ML-r²SCAN+rVV10 predicts that Mg2GaSbN4 in Pmn21 has an effective mass of electrons of 0.220 mₑ. ML-DFT-r2SCAN predicts that Ag6Cu6Sn in I-4 has a ħω_p of 5.38 eV. ML-DFT-r2SCAN predicts that Cl4La3N2Sc2 in Fdd2 has an enthalpy of formation of -2.07 eV/atom. ML-r²SCAN+rVV10 gives the (100) surface of AgS3SnY in Pnma an ionization potential (IP) of 5.15 eV.